Within an ML model of a learned potential, amorphous V20Ga18Se62 is found to have a density of 4.44 g/cm³.